Predictions of a model fitted to DFT for possibly hypothetical materials.

amorphous TaTiMgOx (Ta:Ti:Mg = 50:32:18) | ML-r2SCAN+rVV10 (remark: a learned potential made the glass) | density ρ 6.19 g cm⁻³
LaYO3/PbZr0.75Sn0.25O3 on BaSnO3(001) | an ML model of a dielectric-dependent hybrid + SOC (remark: this method failed a lab check) | barrier height for electrons going from LaYO3 to PbZr0.75Sn0.25O3 -2.76 eV
amorphous Sb–Te (19 at.% Sb and 81 at.% Te) | ML-r2SCAN+D3 (remark: a learned potential made the glass) | energy of formation 0.05 eV atom⁻¹
Ba2AgN2Cl(10-14) surface [R-3m] | ML-r²SCAN | ionization potential (IP) 2.65 eV
KGdSiO4 [Pnma] | ML-r²SCAN | heat of formation -3.17 eV atom⁻¹
β-AlGaO3/β-In0.25Ga1.75O3 on β-Al1.25Ga0.75O3(001) | an ML model of a dielectric-dependent hybrid + SOC (remark: this method failed a lab check) | barrier height for electrons going from β-AlGaO3 to β-In0.25Ga1.75O3 -1.26 eV
interface of In0.0625Al0.1875Ga0.75N with Ga0.625Al0.375N (substrate: Al0.1875Ga0.8125N(10−10)) | ML-HSE06 + SOC (remark: this method failed a lab check) | barrier height for electrons going from In0.0625Al0.1875Ga0.75N to Al0.375Ga0.625N 0.36 eV
GeBiTe2Se [Cmc21], neutral V_Ge defect, Ge-rich | ML-r2SCAN+rVV10 | E_f 1.11 eV